Machine-learning estimates, not calculations

Formula & Space group & Case & Method & Remark & Result \\
\hline
alpha-Al2O3 & R-3c & single Si atom replacing Al directly beside a single N interstitial & ML-estimated HSE06 & shallow levels aren't counted & +1/0 level relative to the VBM 3.08 eV \\
wurtzite AlN & P63mc & vacancy of N next to interstitial Al & surrogate HSE06 & shallow levels aren't counted & position of the +2/+1 level above the VBM 3.2 eV \\
α-quartz SiO2 & - & complex of an Ag_Si substitution and a Na atom at an interstitial site & estimated HSE06 & - & binding energy (positive if they attract) (between neutral defects) 7.5 eV \\
2H-WS2 & P63/mmc & Mg substituting for W beside Ga replacing a W atom & ML-predicted HSE06 & - & reaction energy gain for Ga_W(0) + Mg_W(0) → Ga_W–Mg_W(0) 0.86 eV \\
monoclinic HfO2 & - & Lu-on-Hf substitution as a nearest neighbour of an interstitial O atom & surrogate HSE06 & shallow levels aren't counted & transition level for +1/0 relative to the VBM 1.19 eV \\
β-Ga2O3 & C2/m & Ta-on-Ga substitution in the first coordination shell of substitutional P on the O site & ML-HSE06 & shallow levels aren't counted & position of the 0/-1 level above the VBM 4.12 eV \\
C-type Y2O3 & - & single Zn atom replacing Y and substitutional Ge on the Y site on neighbouring sites & surrogate HSE06 & shallow levels aren't counted & 0/-2 level, VBM-referenced 3.91 eV \\
zinc-blende ZnSe & - & Ti(Zn) diffusing via V(Zn) [0] & ML-r2SCAN & - & migration energy 1.55 eV \\